Na2Pb(OH)6 in P-3, trigonal
functional: ML-hybrid DFT (HSE06)
electronic permittivity: 2.80

Cs3KOs2O8 in P-3m1, trigonal
functional: ML-DFT (r2SCAN)
electronic permittivity by r2SCAN: 2.99